Estimates for ideal, clean interfaces

bcc Cs(111)/rhombohedral Sb₂Te₃(0001) stack by surrogate r2SCAN+rVV10 (remark: this method failed a lab check: work of separation) -> work of separation (WoS) 0.66 J/m²
tetragonal TiAl₃(112)/hexagonal WS₂(0001) stack by surrogate r2SCAN+rVV10 (remark: this method failed a lab check: work of separation) -> work of separation (WoS) 0.63 J/m²
orthorhombic PtF₄(010)/trigonal Nd₂O₂Se(0001) stack by surrogate r2SCAN+rVV10 -> work of separation (WoS) 1.81 J/m²
TaN(11-20) [P-6m2]/WC-type MoP(10-10) stack by surrogate r2SCAN+rVV10 -> work of separation (WoS) 2.9 J/m²
tetragonal WSi₂(001)/tetragonal Ti₂N(110) stack by surrogate r2SCAN+rVV10 -> work of separation (WoS) 4.46 J/m²
Cmcm HfGe2(010) on P42/mnm TaO2(100) by surrogate r2SCAN+rVV10 -> work of separation (WoS) 1.63 J/m²
monoclinic MoO₂(100)/ε-GaSe(0001) stack by surrogate r2SCAN+rVV10 (remark: this method failed a lab check: work of separation) -> work of separation (WoS) 0.34 J/m²
hexagonal Ti₂AlC(0001)/monoclinic Sr₂B₂O₅(100) stack by surrogate r2SCAN+rVV10 (remark: this method failed a lab check: work of separation) -> work of separation (WoS) 1.12 J/m²
C2/m TaTe2(20-1) on Pm-3m LaCd(111) by surrogate r2SCAN+rVV10 -> work of separation (WoS) 1.53 J/m²
cubic K₂Pt(110)/cubic ScNiSb(110) stack by surrogate r2SCAN+rVV10 -> work of separation (WoS) 1.37 J/m²
Pm-3m LaSn3(100) on Pnma MoGe2(101) by surrogate r2SCAN+rVV10 -> work of separation (WoS) 2.16 J/m²
half-Heusler DyNiSb(100)/orthorhombic ThS₂(100) stack by surrogate r2SCAN+rVV10 -> work of separation (WoS) 1.71 J/m²
Pd(001) deposited on LiF(110) by surrogate r2SCAN+rVV10 (remark: this method failed a lab check: a work of adhesion's change between two substrates) -> interfacial cleavage energy 0.64 J/m²
Ca(111) on BaO(110) (rock salt structure) by surrogate r2SCAN+rVV10 (remark: this method failed a lab check: a work of adhesion's change between two substrates) -> interfacial cleavage energy 1.06 J/m²
Pm-3m RuAl(111) on P-3m1 MgBe2N2(0001) by surrogate r2SCAN+rVV10 (remark: this method failed a lab check: work of separation) -> work of separation (WoS) 1.87 J/m²
cubic HfN(100)/cubic Si(111) stack by surrogate r2SCAN+rVV10 (remark: this method failed a lab check: work of separation) -> work of separation (WoS) 2.47 J/m²
tetragonal Ti₅Si₄(100)/cubic V₃Ge(111) stack by surrogate r2SCAN+rVV10 -> work of separation (WoS) 4.46 J/m²
tetragonal NbP(001)/hexagonal Pd₂Si(10-10) stack by surrogate r2SCAN+rVV10 -> work of separation (WoS) 4.36 J/m²
tetragonal Ni₂B(110)/cubic PbS(111) stack by surrogate r2SCAN+rVV10 (remark: this method failed a lab check: work of separation) -> work of separation (WoS) 2.17 J/m²
rhombohedral Ge₄As₂Te₇(0001)/orthorhombic LaGaO₃(110) stack by surrogate r2SCAN+rVV10 -> work of separation (WoS) 0.29 J/m²
I41/amd Mo2N(001) on R-3m CuFeO2(01-12) by surrogate r2SCAN+rVV10 (remark: this method failed a lab check: work of separation) -> work of separation (WoS) 2.45 J/m²
cubic YP(100)/L12 ThRh₃(100) stack by surrogate r2SCAN+rVV10 -> work of separation (WoS) 4.31 J/m²
rhombohedral RbHoS₂(0001)/trigonal InSiTe₃(0001) stack by surrogate r2SCAN+rVV10 -> work of separation (WoS) 0.27 J/m²
Pmmn Ag3Sn(100) on Fm-3m Tl2PtCl6(111) by surrogate r2SCAN+rVV10 (remark: this method failed a lab check: work of separation) -> work of separation (WoS) 0.61 J/m²